Task: estimate the ML-DFT-r2SCAN result for the LiCe2N3 (0 1 1) surface in Immm, No. 71.
Answer: γ_surf 1.05 J m⁻²